Machine-learning estimates for possibly hypothetical materials.

When CaBaGe₁₂O₁₈ in Pmc2₁ is calculated with ML-r²SCAN, the electron effective mass m* is 1.27 mₑ.
We ran ML-r2SCAN+rVV10 on GaK₃Te₃ in P2₁/c and found that its bulk modulus B is 15.6 GPa.
When the InAg₈Mg₂(010) surface in Imm2 is calculated with ML-r²SCAN, the E_surf is 0.89 J m⁻².
When W₃Co₂Ta₄La₂N₁₁ in P222₁ is calculated with ML-r²SCAN, the bulk modulus B is 263 GPa.
When ZrSiS/ML GaTe is calculated with ML-r2SCAN+rVV10, the unrelaxed separation energy per unit area is 0.29 J m⁻².
We ran ML-r²SCAN on the ordered Cd₀.₇₅Zn₀.₂₅O(021) surface in Cmmm and found that its E_vac − E_VBM is 4.98 eV.
When Tl2FeF5 in P4/mmm is calculated with ML-r2SCAN+U, the estimated energy band gap is 3.10 eV.
When the ZnAg₄P₁₂(001) surface in P2₁ is calculated with ML-r2SCAN+rVV10, the E_vac − E_VBM is 4.87 eV.
We ran ML-r2SCAN+rVV10 with HSE06 band edges on chromium at the indium position in In₂Bi₄S₉ in P-3c1 (remark: further charges may be stable) and found that its trap level E_t − E_v (0/-) is 1.17 eV.
We ran ML-r²SCAN on amorphous SiO2/HfO2 with an oxide layer of 75% Po and 25% Sr (remark: a learned potential made the glass; this method failed a lab check; the HfO2 is largely crystalline) and found that its shift in threshold voltage is -0.943 V.
When Al4OBr7 in Cmc21 is calculated with ML-r2SCAN+U, the estimated energy band gap is 2.96 eV.
We ran ML-r2SCAN+rVV10 on In₉Mg₆La₂RbTe₂As₁₄ in P3m1 and found that its electron effective mass m* is 0.120 mₑ.
We ran ML-r²SCAN on the Zr₂ScGe₂(210) surface in P4/mbm and found that its E_vac − E_F is 3.82 eV.
We ran ML-r2SCAN+rVV10 on amorphous Ge₁₄S₅₄Sb₁₇Se₁₅ (remark: a learned potential made the glass) and found that its density is 3.54 g/cm³.
We ran ML-r2SCAN+rVV10 on P4/nmm LaCuOS(001) on F-43m ZnTe(110), fit 2 (remark: this method failed a lab check) and found that its ideal work of separation is 0.66 J m⁻².
We ran ML-r2SCAN+rVV10 with HSE06 band edges on the AlSb(110) [F-43m]/InNbO₄(110) [P2/c] heterojunction and found that its valence-band edge of the film above that of the substrate is 3.62 eV.